crystal & space group & case & functional & remark & result \\
\hline
Dy2Ta3Mn5Nb5Zn2Cr3 & P4mm & - & ML-r2SCAN & - & formation energy 0.00 eV atom⁻¹ \\
Ba$_8$P$_4$OF$_2$ & I4/mmm & - & ML-r2SCAN+rVV10 & - & shear modulus of elasticity 24.0 GPa \\
hexagonal TaB$_2$(0001) on an orthorhombic PtGeSe(100) substrate, lattice match 2 & - & - & ML-r2SCAN+rVV10 & this method failed a lab check & interfacial work of separation 3.43 J/m² \\
hexagonal TiSe(10-10) on a cubic Na$_2$Se(111) substrate & - & - & ML-r2SCAN+rVV10 & this method failed a lab check & interfacial work of separation 0.26 J/m² \\
Cu(001) on top of LaPO$_4$(001) & - & - & ML-r2SCAN+rVV10 & this method failed a lab check & interfacial work of separation 0.76 J/m² \\
yttrium metaborate (YB$_3$O$_6$) & Ibam & - & ML-r2SCAN+rVV10, averaged at 300 K & - & ⟨m$_h$*⟩ 1.88 mₑ \\
interface of Ge with AlPSb (Sb content 31.25%) on a (001) Si$_{0.75}$Ge$_{0.25}$ substrate & - & - & ML-HSE06+SOC & this method failed a lab check & valence-band edge of the first layer above that of the second layer 0.82 eV \\
La2Al7 & I-43m & (211) surface & ML-RPBE & - & S adsorption energy (RPBE) -2.26 eV \\
Al$_2$Zn$_3$Ge$_3$B$_4$N$_{12}$ & I-42m & Li$_{Zn}$ defect & ML-HSE06 & further charges may be stable & (0/-) acceptor level above the valence band 0.57 eV \\
interface of ZnO with InGaN (In content 18.75%) on a (0001) GaN substrate & - & - & ML-HSE06+SOC & this method failed a lab check & valence-band edge of the first layer above that of the second layer -0.11 eV \\
amorphous Al68Y19Si13 oxide & - & - & ML-r2SCAN & a learned potential made the glass & formation energy per atom -3.24 eV atom⁻¹ \\
CoCr$_3$RhO$_{12}$ & P-1 & - & ML-r2SCAN+U & - & shear modulus of elasticity 26.4 GPa \\
Hf$_7$Zr$_2$Sc$_2$Si$_4$Ge$_2$ & Fmm2 & - & ML-r2SCAN & - & predicted electronic band gap 0.00 eV \\
Sr3ZnSnO6 & Cc & - & ML-HSE06 & - & ε$_{inf}$ 3.55 \\
Fm-3m SnTe(100) on P-6m2 LiPd(0001) & - & - & ML-r2SCAN+rVV10 & this method failed a lab check & interfacial work of separation 1.69 J/m² \\
PdSe$_2$ monolayer/Sb(0001) interface & - & - & ML-r2SCAN+rVV10 with HSE06 band edges & this method failed a lab check & n-type Schottky barrier height 0.77 eV \\
interface of In$_{0.9375}$Ga$_{0.0625}$As$_{0.375}$P$_{0.625}$ with HgMgSe (Hg content 68.75%) on a (001) InAs substrate & - & - & ML-HSE06+SOC & this method failed a lab check & conduction-band edge of the second layer above that of the first layer -0.39 eV \\
amorphous 81SiO$_2$·11.3Y$_2$O$_3$·7.7Al$_2$O$_3$ & - & - & ML-HSE06 & a learned potential made the glass & predicted E$_g$ including tail states 5.88 eV \\
crystalline Pd$_3$Ir on a HfSiO$_4$ substrate & - & - & ML-r2SCAN & a learned potential made the glass & unrelaxed work of separation 0.74 J/m² \\
H$_{14}$C$_9$BrO$_2$F & P-1 & carriers: holes & ML-HSE06 with spin-orbit coupling where it matters, averaged at 300 K, over all directions & - & direction-averaged hole mass from HSE06 9.0 mₑ \\
amorphous Ga15Sb26Se34Te25 & - & - & ML-r2SCAN+rVV10 & a learned potential made the glass & formation energy per atom -0.24 eV atom⁻¹ \\
SrAg2As2 & P4/nmm & - & ML-r2SCAN & - & Drude plasma energy ħΩ_p 4.38 eV \\
interface of PbHf$_{0.25}$Ti$_{0.75}$O$_3$ with Sr$_{0.5}$Pb$_{0.5}$ZrO$_3$ on a (001) LaInO$_3$ substrate & - & - & an ML model of a dielectric-dependent hybrid+SOC & this method failed a lab check & valence-band edge of the first layer above that of the second layer 0.04 eV \\
Nd5AsS4 & I4/m & - & ML-r2SCAN & - & shear modulus of elasticity 47.7 GPa \\